Properties predicted by machine learning for possibly hypothetical materials (not simulated directly):

HfZnCd (P4/nmm)
functional: ML-r²SCAN
E_coh with spin-orbit coupling: 2.94 eV atom⁻¹

Hf6Zn23 (Fm-3m, cubic)
functional: ML-r²SCAN
LSPR quality factor −ε′/ε″ (λ = 633 nm): 0.07